According to ML-DFT (r2SCAN), a (102)-oriented surface of CdZnSi2As4 [I-4] has a specific surface energy of 0.68 J/m2.
According to ML-DFT (r2SCAN), Sc2ZnS4 [Pnma] has an εs of 15.8.
At the ML-r2SCAN+rVV10 and HSE06 level, C4H7CuNO5 [P21/c] shows an optical dielectric constant of 2.57.
At the ML-r2SCAN+U level, a (100)-oriented surface of PtTi9O20 [Cmmm] (from the bulk band edges) shows an ionisation energy of 7.09 eV.
According to ML-DFT (r2SCAN), Sc in dilute solid solution in Ir [Fm-3m] has an enthalpy of solution from the pure element of -2.41 eV.
At the ML-DFT (r2SCAN) level, YPd2Cu3 [P6/mmm] shows a shear modulus μ of 55 GPa.
At the ML-r2SCAN+rVV10 level, Ba3Ag3Sb2As [Pmmm] shows a bulk elastic modulus of 47.5 GPa.
According to ML-r2SCAN on a learned potential's paths, lanthanum diffusing interstitially in La3Mg2Ge [Cmmm] (path: the easiest) has a migration barrier of 0.27 eV.
At the ML-DFT (r2SCAN) level, Pr5Mg41 [I4/m] shows a ΔHf of -0.07 eV/atom.
At the ML-r2SCAN+rVV10 level, Ru(0001) on Ta3N5(110) (pseudobrookite structure) (remark: this method failed a lab check) shows an ideal work of separation of 2.34 J/m2.
According to ML-r2SCAN+rVV10, K3Ta2AsS11 [Cc] has an average LTC at room temperature excluding isotope scattering, from r2SCAN Boltzmann transport calculations of 0.51 W/m·K.
According to ML-DFT (r2SCAN), tungsten diboride deposited on gallium arsenide (110) has an interfacial energy of 1.83 J/m2.
According to ML-DFT (r2SCAN), PbGd2O5 [Pnma] has a ΔHf of -2.72 eV/atom.
At the ML-r2SCAN+rVV10 level, Na2Sc2ThTe6 [C2/m] shows a ΔHf of -1.40 eV/atom.
According to ML-RPBE, a (011)-oriented surface of Co3RhPt4 [Pmma] has a ΔE_CH3* (RPBE) of 0.64 eV.
According to ML-hybrid DFT (HSE06), iodine incorporated on the selenium sublattice (ISe) in MgSe2 [Pa-3] (remark: further charges may be stable) has a transition level ε(+1/0) measured from the VBM of 0.97 eV.